According to ML-r2SCAN+D3, melt-quenched amorphous Ga₂₈Ge₂₄Te₄₈ (remark: a learned potential made the glass) has a formation energy of -0.1 eV/atom.

According to ML-r²SCAN, amorphous Sr73Al27 oxide (remark: a learned potential made the glass) has a formation energy of -3.0 eV/atom.

According to ML-r²SCAN, melt-quenched amorphous 62Al₂O₃·38Y₂O₃ (remark: a learned potential made the glass) has a formation energy of -3.4 eV/atom.

At the ML-r²SCAN level, melt-quenched amorphous Si₀.₇₄Sr₀.₁₈Ti₀.₀₈O₁.₁₀₈N₀.₄₇₅ (remark: a learned potential made the glass) shows a formation energy of -2.4 eV/atom.

At the ML-r2SCAN+D3 level, melt-quenched amorphous Ga₁₁Ge₁₆As₂₀S₅₃ (remark: a learned potential made the glass) shows a formation energy of -0.3 eV/atom.

At the ML-r2SCAN+D3 level, melt-quenched amorphous Al₁₅Ge₁₆Se₆₉ (remark: a learned potential made the glass) shows a formation energy of -0.4 eV/atom.

At the ML-r²SCAN level, amorphous Sb58Mg42 oxynitride with 16% N (remark: a learned potential made the glass) shows a formation energy of -1.9 eV/atom.

According to ML-r²SCAN, melt-quenched amorphous 34.2Ta₂O₅-57.7TiO₂-8.1SiO₂ (mol%) (remark: a learned potential made the glass) has a formation energy of -2.8 eV/atom.

According to ML-r²SCAN, amorphous Sb91Mg6Sc3 oxide (remark: a learned potential made the glass) has a formation energy of -1.9 eV/atom.

At the ML-r²SCAN level, melt-quenched amorphous La₀.₄₆Si₀.₄₆Y₀.₀₈O₁.₂₅₈N₀.₃₁₅ (remark: a learned potential made the glass) shows a formation energy of -3.0 eV/atom.

At the ML-r²SCAN level, amorphous As95Y5 oxynitride with 35% N (remark: a learned potential made the glass) shows a formation energy of -1.3 eV/atom.

At the ML-r2SCAN+D3 level, melt-quenched amorphous Ga₁₁Ge₃₁Te₅₃Se₅ (remark: a learned potential made the glass) shows a formation energy of -0.1 eV/atom.

At the ML-r2SCAN+D3 level, melt-quenched amorphous Ge₃₃Sb₁₆Te₂₅S₂₆ (remark: a learned potential made the glass) shows a formation energy of -0.1 eV/atom.

At the ML-r²SCAN level, melt-quenched amorphous 75.8SiO₂-21.1Al₂O₃-3.1La₂O₃ (mol%) (remark: a learned potential made the glass) shows a formation energy of -3.0 eV/atom.

According to ML-r²SCAN, melt-quenched amorphous 48.6MgO-40.9SiO₂-6.6Al₂O₃-3.9La₂O₃ (mol%) (remark: a learned potential made the glass) has a formation energy of -3.0 eV/atom.

At the ML-r2SCAN+D3 level, melt-quenched amorphous Ge₂₀Sb₁₄Te₆₆ (remark: a learned potential made the glass) shows a formation energy of 0.0 eV/atom.